A fitted model's guesses for real and hypothetical materials.

When the InSb/GaN interface (substrate: GaN(0001)) is calculated with ML-HSE06+SOC (remark: this method failed a lab check), the conduction band step from the first layer to the second layer is 0.67 eV.

When the Mg0.6875Hg0.3125Se/Cd0.125Mg0.875Se0.9375Te0.0625 interface (substrate: GaSb(110)) is calculated with ML-HSE06+SOC (remark: this method failed a lab check), the conduction band step from the first layer to the second layer is 0.75 eV.

We ran ML-HSE06+SOC on the Ge/In0.1875Al0.375Ga0.4375P interface (substrate: In0.1875Al0.8125P(001)) (remark: this method failed a lab check) and found that its conduction band step from the first layer to the second layer is -0.03 eV.

We ran ML-HSE06+SOC on the Sn/Ge0.25Si0.75 interface (substrate: Si(001)) (remark: this method failed a lab check) and found that its conduction band step from the first layer to the second layer is -0.13 eV.

We ran ML-HSE06+SOC on the AlSb0.0625P0.9375/Al0.9375Ga0.0625As0.75P0.25 interface (substrate: GaP(001)) (remark: this method failed a lab check) and found that its conduction band step from the first layer to the second layer is 0.15 eV.

We ran ML-HSE06+SOC on the InSb0.0625As0.9375/AlSb0.875P0.125 interface (substrate: InP(001)) (remark: this method failed a lab check) and found that its conduction band step from the first layer to the second layer is 1.04 eV.

We ran ML-HSE06+SOC on InAs0.125P0.875/In0.625Al0.375As on InP(001) (remark: this method failed a lab check) and found that its conduction band step from the first layer to the second layer is 0.11 eV.

We ran ML-HSE06+SOC on In0.5Ga0.5As/In0.0625Al0.9375As on GaAs(001) (remark: this method failed a lab check) and found that its conduction band step from the first layer to the second layer is 0.50 eV.

When the ZnTe0.5Se0.5/In0.125Al0.625Ga0.25As interface (substrate: AlAs0.55Sb0.45(001)) is calculated with ML-HSE06+SOC (remark: this method failed a lab check), the conduction band step from the first layer to the second layer is -0.11 eV.

When the Cd0.8125Zn0.1875Se/In0.1875Ga0.8125As0.375Sb0.625 interface (substrate: GaAs(110)) is calculated with ML-HSE06+SOC (remark: this method failed a lab check), the conduction band step from the first layer to the second layer is 0.39 eV.

When Zn0.5625Mg0.4375Se/CdS on GaAs(001) is calculated with ML-HSE06+SOC (remark: this method failed a lab check), the conduction band step from the first layer to the second layer is -0.97 eV.

We ran ML-HSE06+SOC on Al0.5Ga0.5As/In0.4375Ga0.5625As0.8125P0.1875 on GaAs(001) (remark: this method failed a lab check) and found that its conduction band step from the first layer to the second layer is -0.62 eV.

We ran ML-HSE06+SOC on the Ge0.96875Si0.03125/Ge0.53125Si0.46875 interface (substrate: GaAs(110)) (remark: this method failed a lab check) and found that its conduction band step from the first layer to the second layer is -0.12 eV.

We ran ML-HSE06+SOC on Si0.5625Ge0.4375/In0.3125Al0.6875P on Si0.78125Ge0.21875(001) (remark: this method failed a lab check) and found that its conduction band step from the first layer to the second layer is 0.00 eV.

We ran ML-HSE06+SOC on Zn0.25Cd0.75S/Si0.40625Ge0.59375 on Zn0.25Cd0.75S(001) (remark: this method failed a lab check) and found that its conduction band step from the first layer to the second layer is 0.23 eV.

We ran ML-HSE06+SOC on the ZnTe0.375S0.625/Ge interface (substrate: InP(001)) (remark: this method failed a lab check) and found that its conduction band step from the first layer to the second layer is -0.51 eV.

When Ge/Si0.59375Ge0.28125Sn0.125 on Si0.25Ge0.75(001) is calculated with ML-HSE06+SOC (remark: this method failed a lab check), the conduction band step from the first layer to the second layer is -0.23 eV.

When the GaAs/MgSe0.1875S0.8125 interface (substrate: InP(001)) is calculated with ML-HSE06+SOC (remark: this method failed a lab check), the conduction band step from the first layer to the second layer is 0.86 eV.

When In0.125Ga0.875As0.125Sb0.875/AlAs0.125Sb0.875 on InAs(001) is calculated with ML-HSE06+SOC (remark: this method failed a lab check), the conduction band step from the first layer to the second layer is 0.58 eV.

We ran ML-HSE06+SOC on the Zn0.75Cd0.25S0.1875Se0.125Te0.6875/Hg0.3125Zn0.6875S0.5Se0.5 interface (substrate: ZnSe0.0625Te0.9375(001)) (remark: this method failed a lab check) and found that its conduction band step from the first layer to the second layer is -0.77 eV.

When the Sn0.125Ge0.875/Si0.0625Ge0.84375Sn0.09375 interface (substrate: Si0.75Ge0.25(001)) is calculated with ML-HSE06+SOC (remark: this method failed a lab check), the conduction band step from the first layer to the second layer is 0.01 eV.

When In0.375Ga0.625As/AlAs0.3125Sb0.6875 on In0.0625Ga0.9375Sb(001) is calculated with ML-HSE06+SOC (remark: this method failed a lab check), the conduction band step from the first layer to the second layer is 1.11 eV.

When Mg0.3125Zn0.6875O/In0.0625Ga0.9375N on Cd0.25Zn0.75O(10−10) is calculated with ML-HSE06+SOC (remark: this method failed a lab check), the conduction band step from the first layer to the second layer is -0.27 eV.

When the In0.125Al0.1875Ga0.6875As/MgS0.25Se0.5625Te0.1875 interface (substrate: InP(001)) is calculated with ML-HSE06+SOC (remark: this method failed a lab check), the conduction band step from the first layer to the second layer is 0.68 eV.